Please note that all values here are machine-learned estimates of the indicated method's results, not actual calculations or measurements. Some random noise has been added.

The ML-DFT-HSE06 value of the binding energy (positive if they attract) (between neutral defects) for Cu on Al's site next to interstitial Na in zinc-blende AlAs (F-43m) is about 2.3 eV.
Entry for Ti_Si–F_i in zirconium silicate (I41/amd, tetragonal): ML-DFT-HSE06 binding energy (isolated defects minus complex) for neutral pair from neutral constituents = 1.3 eV.
We consider Ni (111) bonded to N-terminated Ta2N (11-21) (ε-Fe2N structure) with a sheet density of 3.9e14 titanium atoms per cm² in between (remark: this method has passed no lab check, and failed one on pairs that react), for which the ML-r2SCAN+rVV10 relaxed interfacial work of separation is 2.8 J m⁻².
According to ML-DFT-HSE06, the complex binding energy (neutral defects, positive if bound) for interstitial chromium paired with a single vacancy in α-Ge equals about 2.6 eV.
For the E_bind (positive if bound) for neutral defects for an interstitial tungsten atom next to a vanadium-for-zinc substitution in zinc-blende ZnS, the ML-DFT-HSE06 value is about 2.6 eV.
